# ML estimates for real and hypothetical materials

Crystal	Space group	Method	Remark	Result
hexagonal InN(10-10) on GaSe(0001) [P6$_{3}$/mmc]	-	ML-r2SCAN+rVV10 with HSE06 band edges	-	E$_{v}$(InN) - E$_{v}$(GaSe) -0.01 eV
K1 P2 S6 Y1	I-4	ML-DFT (r2SCAN)	-	shear modulus 11.6 GPa
MnV2Se4As2	R3m	ML-r2SCAN+rVV10	-	formation energy per atom -0.63 eV/atom
a-Se$_{80}$Ta$_{15}$Ge$_{5}$	-	ML-hybrid DFT (HSE06)	a learned potential made the glass	predicted energy gap excluding band tails 2.03 eV
ZrSiS contact to 1L α-In$_{2}$Se$_{3}$ (octahedral In down)	-	ML-r2SCAN+rVV10 with HSE06 band edges	this method failed a lab check	electron barrier height -0.18 eV
Cr1 Ga2 Pt8 (131) surface	C2/m	ML-DFT (r2SCAN)	-	surface energy σ 1.57 J/m²
I1 Li1 O6 Ti1	R-3	ML-r2SCAN+rVV10	without LO-TO splitting	ω$_{max}$(Γ) 780 1/cm
NiSi$_{2}$(110) contact to 1L PdS$_{2}$	-	ML-r2SCAN+rVV10	-	unrelaxed separation energy per unit area 0.71 J/m²